Estimated by a model fitted to DFT

With estimated r²SCAN+rVV10, we obtain for Fm-3m Ir(111) on P4/mbm Ta3B2(111) an ideal work of separation (W_sep) of 5.54 J/m2. With estimated r²SCAN+rVV10, we obtain for hexagonal V2AlC(0001)/rhombohedral In6WO12(0001) (remark: this method failed a lab check: work of separation) an ideal work of separation (W_sep) of 3.33 J/m2.